Furthermore, Cl0.8Br0.2 exhibits an ML-estimated Debye θ of 117 K.